Output of a DFT surrogate for materials that may not exist.

Tm3Mn3Zn2Ga4O17 (Pn-3), at 300 K | ML-r2SCAN+U | lattice contribution to thermal conductivity in the isotopically pure limit 3.7 W m⁻¹ K⁻¹
monoclinic Ag3 Ga2 Li1 S8 Sb2 (P21) | ML-r2SCAN meta-GGA | κ_L (avg., isotopically pure, 300 K, r2SCAN-BTE) 0.66 W m⁻¹ K⁻¹
trigonal Fe1 La6 S14 Sn2 (P3), at 300 kelvin | ML-r2SCAN meta-GGA | lattice contribution to thermal conductivity in the isotopically pure limit 0.89 W m⁻¹ K⁻¹
Ca4Mg6Cd10Te5Se15 (P-1) | ML-r2SCAN+rVV10 | κ_L (avg., isotopically pure, 300 K, r2SCAN-BTE) 1.23 W m⁻¹ K⁻¹
monoclinic Bi1 O12 Sr3 V3 (C2/m), at 300 kelvin | ML-r2SCAN meta-GGA | lattice contribution to thermal conductivity in the isotopically pure limit 1.31 W m⁻¹ K⁻¹
rhombohedral Ba6 La2 O18 W3 (R-3m), at 300 kelvin | ML-r2SCAN meta-GGA | lattice contribution to thermal conductivity in the isotopically pure limit 1.21 W m⁻¹ K⁻¹
orthorhombic F4 Mo1 O2 Rb2 (Ama2), at 300 kelvin | ML-r2SCAN meta-GGA | lattice contribution to thermal conductivity in the isotopically pure limit 0.67 W m⁻¹ K⁻¹
orthorhombic C12H12N4 (Fmmm), at 300 kelvin | ML-r2SCAN meta-GGA | lattice contribution to thermal conductivity in the isotopically pure limit 3.7 W m⁻¹ K⁻¹
orthorhombic As1 Cs2 Li4 Sb1 (Pmm2), at 300 kelvin | ML-r2SCAN+rVV10 | lattice contribution to thermal conductivity in the isotopically pure limit 1.31 W m⁻¹ K⁻¹
rhombohedral Na3NY4·3H2O (R3), at 300 kelvin | ML-r2SCAN meta-GGA | lattice contribution to thermal conductivity in the isotopically pure limit 4.7 W m⁻¹ K⁻¹
hexagonal Cu2 Mg1 O5 (P-62m), at 300 kelvin | ML-r2SCAN+U | lattice contribution to thermal conductivity in the isotopically pure limit 9.2 W m⁻¹ K⁻¹
monoclinic Ga8H13C8N (C2/c), at 300 kelvin | ML-r2SCAN+rVV10 | lattice contribution to thermal conductivity in the isotopically pure limit 4.0 W m⁻¹ K⁻¹
Fe7Si4O16 (P-1), at 300 K | ML-r2SCAN+U | lattice contribution to thermal conductivity in the isotopically pure limit 3.7 W m⁻¹ K⁻¹
BiCrBPTe6 (R-3), at 300 K | ML-r2SCAN+rVV10 | lattice contribution to thermal conductivity in the isotopically pure limit 2.41 W m⁻¹ K⁻¹
Ba4Sb2IrRuO14 (P31m), at 300 K | ML-r2SCAN meta-GGA | lattice contribution to thermal conductivity in the isotopically pure limit 2.42 W m⁻¹ K⁻¹
rhombohedral Ac3 Ca1 O10 Pa1 Pb1 (R-3m), at 300 kelvin | ML-r2SCAN meta-GGA | lattice contribution to thermal conductivity in the isotopically pure limit 2.96 W m⁻¹ K⁻¹